Machine-learning estimates for known or invented materials:

rhombohedral Au8In3Sc6Y3Ba4 (R-3m, #166), gold hopping between interstitial positions, path: the easiest / ML-r²SCAN on a learned potential's paths / activation energy for migration 0.8 eV
monoclinic ThHfO4 (P21, #4), vacancy-mediated oxygen self-diffusion, ion charge: -2, path: the easiest / ML-r²SCAN on a learned potential's paths / activation energy for migration 0.5 eV
monoclinic Bi4Rh7Se4 (C2/m, #12), vacancy-mediated selenium self-diffusion, path: the easiest / ML-r²SCAN on a learned potential's paths / activation energy for migration 2.5 eV
Ca2MgV8Cu4O9 (Amm2), O migration by the interstitial mechanism, path: the easiest / ML-r²SCAN on a learned potential's paths / activation energy for migration 1.1 eV
PdCr2Te6 (P-31m), Cr migration by the vacancy mechanism, path: the easiest / ML-r²SCAN+rVV10 on a learned potential's paths / activation energy for migration 1.5 eV
LuY2PtC (C2/m), Y migration by the interstitial mechanism, path: the easiest / ML-r²SCAN on a learned potential's paths / activation energy for migration 0.7 eV
orthorhombic Cu2CdGeS4 (copper cadmium germanium sulfide) (Pmn21, #31), vacancy-mediated copper self-diffusion, ion charge: 1, path: the easiest / ML-r²SCAN on a learned potential's paths / activation energy for migration 1.0 eV
Ca2Sn (Fm-3m), Ca migration by the interstitial mechanism, charge: 2, path: the easiest / ML-r²SCAN on a learned potential's paths / activation energy for migration 0.6 eV
Ga7SiCN7 (R3m), Ga migration by the vacancy mechanism, charge: 2, path: the easiest / ML-HSE06 on a learned potential's paths / activation energy for migration 2.0 eV
orthorhombic FeZrPu (Pmm2, #25), vacancy-mediated iron self-diffusion, path: the easiest / ML-r²SCAN on a learned potential's paths / activation energy for migration 0.9 eV
rhombohedral MoAs2 (molybdenum diarsenide) (R3m, #160), arsenic hopping between interstitial positions, path: the easiest / ML-HSE06 on a learned potential's paths / activation energy for migration 0.4 eV
triclinic SnGa3MgP5 (P1, #1), gallium hopping between interstitial positions, ion charge: 3, path: the easiest / ML-r²SCAN+rVV10 on a learned potential's paths / activation energy for migration 0.8 eV